{"compound": "monoclinic Sc6Si2Se3S", "space_group": "C2/m, #12", "method": "ML-r2SCAN", "modulus of rigidity (G) [GPa]": 57}
{"compound": "orthorhombic CuSnTe3Pd6Se", "space_group": "Cmcm, #63", "method": "ML-r2SCAN", "estimated band gap [eV]": 0.00}
{"compound": "trigonal Cu6Se3SF4", "space_group": "P-3m1, #164", "method": "ML-r2SCAN", "formation energy from the elements [eV atom⁻¹]": -0.83}
{"compound": "amorphous GeTeSe (atomic ratio Ge:Te:Se = 9:72:19)", "method": "ML-r2SCAN+rVV10", "remark": "a learned potential made the glass", "elastic modulus [GPa]": 18.1}
{"compound": "triclinic La2Ru2Ga3", "space_group": "P-1, #2", "system": "(1-11) surface", "method": "ML-PBEsol", "work function [eV]": 3.57}
{"compound": "RhNbO4", "space_group": "C2/m", "method": "ML-r2SCAN+U", "remark": "without LO-TO splitting", "highest optical phonon frequency at Γ [cm^-1]": 863}
{"compound": "Mg0.1875Zn0.8125O/GaN interface grown on Al0.1875Ga0.8125N(10−10)", "method": "ML-HSE06 + SOC", "remark": "this method failed a lab check", "VBO (Mg0.1875Zn0.8125O − GaN) [eV]": -0.08}
{"compound": "trigonal MgCl2(0001)/α-NdB3O6(10-1) heterojunction", "method": "ML-r2SCAN+rVV10 with HSE06 band edges", "remark": "4f levels left out", "VBO (MgCl2 − NdB3O6) [eV]": -1.29}